ML-HSE06 predicts that RbSnAs in C2/m has a predicted electronic band gap of 0.6 eV. ML-HSE06 predicts that C12H24Sr2CoBr6O24 in R3m has a predicted electronic band gap of 4.0 eV. ML-G0W0 with spin-orbit coupling gives Ce3Sn3BWN11 in Cmc21 a predicted electronic band gap of 2.0 eV. ML-DD-r2SCANH with spin-orbit coupling gives In2SiN2O9 in C2/c a predicted electronic band gap of 6.4 eV. ML-HSE06 predicts that Cs2AgScI6 in Fm-3m has a predicted electronic band gap of 3.0 eV. ML-HSE06 gives RbYMgF6 in P-31c a predicted electronic band gap of 9.0 eV. ML-HSE06 predicts that LiB2N2H11 in P21/c has a predicted electronic band gap of 7.2 eV. ML-HSE06 predicts that Sr27O26Te in Fm-3m has a predicted electronic band gap of 3.9 eV. ML-HSE06 predicts that ordered In0.5Ga0.5SbPd4 in F-43m has a predicted electronic band gap of 0.0 eV. ML-HSE06 with spin-orbit coupling predicts that RbPd2S3 in R-3m has a predicted electronic band gap of 1.8 eV. ML-GW (G0W0 from r2SCAN) gives Cs2K8CuAs4Au in P21/c a predicted electronic band gap of 1.7 eV. ML-HSE06 gives ordered Hg0.5Cd0.5I2 in P-1 a predicted electronic band gap of 2.6 eV. ML-HSE06 predicts that Zr2Pt21Rh3S14 in P4/m has a predicted electronic band gap of 0.0 eV. ML-HSE06 predicts that SrLaAuS3 in Cmcm has a predicted electronic band gap of 2.5 eV. ML-HSE06 gives Lu18Ni7Mo6P6H4 in I-4 a predicted electronic band gap of 0.0 eV. ML-HSE06 predicts that Be4Si3Ge9As8 in P-1 has a predicted electronic band gap of 0.9 eV. ML-HSE06 predicts that BaSrSbBr in Cc has a predicted electronic band gap of 1.8 eV. ML-DD-RSH-CAM with spin-orbit coupling gives Na2MgGeSe2S2 in P1 a predicted electronic band gap of 4.1 eV. ML-HSE06 predicts that ordered SnSe0.5S0.5 in P21/c has a predicted electronic band gap of 1.2 eV. ML-HSE06 predicts that SrTmLuO4 in P4/mnc (remark: 4f levels left out) has a predicted electronic band gap of 4.9 eV. ML-G0W0 with spin-orbit coupling gives LiIn2AsTe2 in P-4m2 a predicted electronic band gap of 1.3 eV. ML-HSE06 predicts that ordered Cs0.25Rb0.75YFeS3 in Cmcm has a predicted electronic band gap of 1.8 eV. ML-DD-RSH-CAM with spin-orbit coupling predicts that Ba2ZrGeMo2O12 in P-31c has a predicted electronic band gap of 5.1 eV. ML-HSE06 gives YHf4N in C2/c a predicted electronic band gap of 0.0 eV.